Surrogate-model predictions

compound	space group	system	functional	remark	transition level above valence band (+3/+2) [eV]
4H-SiC	P63mc	Se on C's site next to interstitial vanadium (V, which isn't a vacancy)	surrogate HSE06	shallow levels aren't counted	1.19